ML estimates for possibly hypothetical materials:

ML-r2SCAN meta-GGA run on trigonal MnAu3Sn4 in P-3m1 finished: Im ε_inter at ħω = 5 eV = 4.48